orthorhombic AuSn4(010) on rhombohedral KLaTe2(01-12), fit 2 | ML-r²SCAN+rVV10 | interface dipole Δ 0.62 eV
wurtz-stannite Cu2CdSiS4(110) on α-Mg3Sb2(0001) | ML-r²SCAN+rVV10 | interface dipole Δ 0.59 eV
cubic rhodium silicide (100) on rhombohedral RbHoS2(10-14), fit 2 | ML-r²SCAN+rVV10 | interface dipole Δ 1.41 eV
P6/mmm YSi2(10-10) on R-3m RbHoS2(11-20) | ML-r²SCAN+rVV10 | interface dipole Δ 1.53 eV
Fm-3m NaCl(100) on R-3c TeO3(12-32) | ML-r²SCAN+rVV10 | interface dipole Δ -1.94 eV
tetragonal AlInP2(100) [zincblende (110)] on ferroelectric orthorhombic zirconia(110) | ML-r²SCAN+rVV10 | interface dipole Δ 2.22 eV
orthorhombic phosphorus pentoxide (100) on cubic rubidium bromide (100) | ML-r²SCAN+rVV10 | interface dipole Δ -0.21 eV
hexagonal YGa2(10-11) on X1-La2SiO5(100) | ML-r²SCAN+rVV10 | interface dipole Δ 2.11 eV
rock-salt lithium iodide (100) on trigonal silica(10-10), fit 2 | ML-r²SCAN+rVV10 | interface dipole Δ -1.82 eV
P42/nmc ZrO2(101) on Fd-3m La2Hf2O7(110) | ML-r²SCAN+rVV10 | interface dipole Δ 1.11 eV
foordite tin niobate (100) on hexagonal molybdenum ditelluride (0001), fit 2 | ML-r²SCAN+rVV10 | interface dipole Δ 0.03 eV
Fd-3m Si(110) on Pm-3m BaSnO3(110) | ML-r²SCAN+rVV10 | interface dipole Δ 0.69 eV
R-3m BaNiF6(11-20) on Fm-3m Li3Sb(100), fit 3 | ML-r²SCAN+rVV10 | interface dipole Δ 3.76 eV
tetragonal HgCdTe2(100) [zincblende (110)] on cubic gallium antimonide (110), fit 2 | ML-r²SCAN+rVV10 | interface dipole Δ -0.01 eV
fcc copper(110) on monoclinic hafnium triselenide (10-1) | ML-r²SCAN+rVV10 | interface dipole Δ -0.55 eV
C2/m MgV2O6(001) on F-43m InAs(110) | ML-r²SCAN+rVV10 | interface dipole Δ 0.11 eV
Im-3m Ta(110) on C2/c LuNbO4(010) | ML-r²SCAN+rVV10 | interface dipole Δ 0.83 eV
Fm-3m BaF2(110) on C2/c SrSiO3(11-1) | ML-r²SCAN+rVV10 | interface dipole Δ -1.23 eV
Pm-3m MgAu(110) on I4mm BaSrTi2O6(100) [perovskite (110)] | ML-r²SCAN+rVV10 | interface dipole Δ 0.23 eV
trigonal boron oxide (01-11) on tetragonal Cu2ZnSiTe4(001) | ML-r²SCAN+rVV10 | interface dipole Δ -0.59 eV
Pnma MoO3(100) on Immm Sr2PdO3(001) | ML-r²SCAN+rVV10 | interface dipole Δ 3.64 eV
orthorhombic Ag5SbS4(010) on cubic indium phosphide (110) | ML-r²SCAN+rVV10 | interface dipole Δ 0.44 eV
orthorhombic silicon disulfide (010) on tetragonal tin dioxide (101) | ML-r²SCAN+rVV10 | interface dipole Δ -0.52 eV
body-centered tetragonal indium(110) on chalcopyrite silver indium telluride (110), fit 3 | ML-r²SCAN+rVV10 | interface dipole Δ -0.58 eV